| formula | functional | remark | work of separation [J/m²] |
|---|---|---|---|
| BaS(100)/SnO₂(110) | ML-r²SCAN+rVV10 | this method failed a lab check | 0.8 |
| cubic CuI(110)/SnO₂(110) | ML-r²SCAN+rVV10 | this method failed a lab check | 0.7 |
| WSe₂(0001)/Bi₂O₂Se(101) | ML-r²SCAN+rVV10 | this method failed a lab check | 0.3 |
| R-3m NaTmS2(10-14) on Fm-3m Ir(111) | ML-r²SCAN+rVV10 | this method failed a lab check | 1.7 |
| Pnma SrCaGe(001) on P42/nmc HfO2(001) | ML-r²SCAN+rVV10 | this method failed a lab check | 1.2 |
| tetragonal HfO₂(101)/ZrS₂(0001) | ML-r²SCAN+rVV10 | this method failed a lab check | 0.4 |
| Fm-3m BaO(100) on Fm-3m HoS(100) | ML-r²SCAN+rVV10 | this method failed a lab check | 1.1 |
| Fm-3m NaBr(110) on Fm-3m SrS(100) | ML-r²SCAN+rVV10 | this method failed a lab check | 0.4 |
| LaRh₂(110)/NdHg(110) | ML-r²SCAN+rVV10 | this method failed a lab check | 2.9 |
| perovskite CaSnO₃(010)/Co₂MnGa(100), coincidence cell 2 | ML-r²SCAN+rVV10 | this method failed a lab check | 3.2 |
| CaAg(001)/Si(100), coincidence cell 2 | ML-r²SCAN+rVV10 | this method failed a lab check | 2.1 |
| TiO(201̄)/tetragonal BaTiO₃(100) | ML-r²SCAN+rVV10 | this method failed a lab check | 2.6 |
| La₂BiO₂(101)/Lu(0001) | ML-r²SCAN+rVV10 | this method failed a lab check | 2.0 |
| hexagonal BN(0001)/TlCl(100), coincidence cell 2 | ML-r²SCAN+rVV10 | this method failed a lab check | 0.3 |
| Cu₁₅Si₄(110)/TaON(100) | ML-r²SCAN+rVV10 | this method failed a lab check | 1.4 |
| MgI₂(0001)/AlInN₂(010) [wurtzite (10-10)] | ML-r²SCAN+rVV10 | this method failed a lab check | 0.3 |